Estimates for ideal, clean interfaces

At the ML-r²SCAN+rVV10 level, a film of orthorhombic nickel germanide (001) on tetragonal tin monoxide (001) (remark: this method failed a lab check: work of separation) shows a work of separation W_sep of 0.72 J m-2. At the ML-r²SCAN+rVV10 level, I41/amd Zr9S2(001) on F-43m Li2AgSb(100) (remark: this method failed a lab check: work of separation) shows a work of separation W_sep of 2.42 J m-2. At the ML-r²SCAN+rVV10 level, Fm-3m NbN(100) on Fd-3m Gd2Ti2O7(100) (remark: this method failed a lab check: work of separation) shows a work of separation W_sep of 1.63 J m-2. According to ML-r²SCAN+rVV10, a film of tetragonal HfSiS(001) on cubic cesium hexachlorostannate (100) (remark: this method failed a lab check: work of separation) has a work of separation W_sep of 0.22 J m-2.